Values estimated by a neural network for real and hypothetical materials (not simulated directly)

Formula  Symmetry  System  Theory  Remark  Result
UCoAl  P-62m  (10-10) surface  ML-r2SCAN meta-GGA  -  E_surf 1.75 J/m2
Rh3Ir5Ni2Fe2  #8  (20-1) surface  ML-r2SCAN+rVV10  -  work function 5.00 eV
Zn4Ir2Ni  #139  (001) surface  ML-r2SCAN meta-GGA  -  E_surf 1.49 J/m2
Zn4HgTe5  #156  -  ML-HSE06 hybrid DFT  -  electronic dielectric constant 7.82
Hg2Be4Te3P6  #139  -  ML-r2SCAN meta-GGA  -  predicted bandgap energy 0.55 eV
SnY4CaSrTe5  #12  -  ML-r2SCAN+rVV10  -  E_form -1.59 eV/atom
CdCa2Si3Ge  #38  (211) surface  an ML model of the study of adsorption in HSE06+D4 (starting from r2SCAN's structures)  -  adsorption energy ΔE_H calculated with HSE06+D4 -0.57 eV
RuMg  #198  (100) surface  ML-RPBE  -  Cl adsorption energy (RPBE) -1.81 eV
RhLaBa  #166  -  ML-r2SCAN+rVV10  -  predicted bandgap energy 0.00 eV
Mg6GaGe2  P-62m  (10-10) surface  ML-r2SCAN meta-GGA  -  E_surf 0.80 J/m2
Fm-3m SrCl2(111) on R-3m SrCN2(01-12)  -  -  ML-r2SCAN+rVV10  this method failed a lab check  interface separation energy 0.54 J/m2
nickel monosilicide  #62  (011) surface  ML-RPBE  -  H adsorption energy (RPBE) -0.54 eV
Ni2CuSbO6  #146  -  ML-r2SCAN+U  -  incompressibility 190 GPa
silicon scandium aluminum oxide glass (Si0.68Sc0.22Al0.1O1.84)  -  -  ML-r2SCAN meta-GGA  a learned potential made the glass  formation energy -3.08 eV/atom
interface of NaTa0.25Nb0.75O3 with SrZrO3 grown on SrZrO3(001)  -  -  an ML model of a dielectric-dependent hybrid+SOC  this method failed a lab check  conduction band step from NaTa0.25Nb0.75O3 to SrZrO3 2.15 eV
Na8Pd4TeS7  Pm  (010) surface  ML-r2SCAN meta-GGA  -  valence band maximum below the vacuum level 4.13 eV
S-Sn glass (28 at.% Sn, balance S)  -  -  ML-r2SCAN+rVV10  a learned potential made the glass  Young's modulus of elasticity 23.7 GPa
interface of Al0.375Ga0.625As0.5625Sb0.4375 with CdS0.5Te0.5 grown on InP(001)  -  -  ML-HSE06+SOC  this method failed a lab check  conduction band step from Al0.375Ga0.625As0.5625Sb0.4375 to CdS0.5Te0.5 -0.57 eV
Zn3HgO4  #6  (011) surface  ML-r2SCAN meta-GGA  -  valence band maximum below the vacuum level 5.92 eV
KAl5S8  C2/m  (100) surface, from the bulk band edges  ML-r2SCAN+rVV10  -  valence band maximum below the vacuum level 5.59 eV
monolayer TiS3 on a Ti2CCl2 electrode  -  -  ML-r2SCAN+rVV10 with HSE06 band edges  this method failed a lab check  barrier height Φ_Bn 0.33 eV
amorphous Sc0.9Nd0.1O1.29N0.14/Si interface  -  -  ML-r2SCAN with hybrid band edges  a learned potential made the glass; this method failed a lab check; 4f levels left out  conduction-edge offset (Sc0.9Nd0.1O1.29N0.14 relative to Si) 1.51 eV
yttrium(III) chloride  #148  -  ML-HSE06 hybrid DFT  -  electronic dielectric constant 2.77
Mn7ZrLu3Ge6C  #194  -  ML-r2SCAN meta-GGA  -  E_form -0.53 eV/atom
monolayer phosphorene on Tl(0001)  -  -  ML-r2SCAN+rVV10 with HSE06 band edges  this method failed a lab check  barrier height Φ_Bn 0.29 eV
Pt2LiSi  #225  (100) surface  ML-r2SCAN meta-GGA  -  work function 3.84 eV
Mn2TlBr6  #162  -  ML-r2SCAN+U+rVV10  -  E_form -1.00 eV/atom
PaCr2Na2S6  #156  (10-10) surface  ML-r2SCAN meta-GGA  -  E_surf 0.59 J/m2
Ca8Mo6La  #148  -  ML-r2SCAN meta-GGA  without LO-TO splitting  highest-frequency Γ mode without LO–TO splitting 258 1/cm
TiAl on ZnTe(001)  -  -  ML-r2SCAN meta-GGA  -  interfacial energy σ 0.66 J/m2
RhTe(10-10) on top of SiGe(110)  -  -  ML-r2SCAN+rVV10 with HSE06 band edges  this method failed a lab check  barrier height Φ_Bn 0.78 eV
Zn4GeSe6  #9  -  ML-HSE06 hybrid DFT  -  predicted bandgap energy 1.88 eV